Approximate values from a learned model (not simulated directly)

CoCrGeOs [F-43m] by ML-DFT-r2SCAN -> elastic stiffness constant C12 210 GPa
AgF6Fr2K [Fm-3m] by ML-DFT-r2SCAN -> Poisson coefficient 0.307
O8SiZr3 [I-42m] by ML-DFT-r2SCAN -> phonon free energy F_ph(50 K) 79.0 meV atom⁻¹
Gd3Nb5O20Sc2 [C2] by ML-DFT-r2SCAN -> T_D 491 K